Estimates from a network trained on simulations for materials that may not exist.

compound	method	remark	W_adh (upper limit 2 × metal surface energy) [J/m^2]
beryllium aluminate (101) with a nickel monoaluminide (110) overlayer	ML-r2SCAN+rVV10	this method failed a lab check	1.27
B-terminated vanadium diboride (0001) with a strontium(001) overlayer	ML-r2SCAN+rVV10	this method failed a lab check	0.85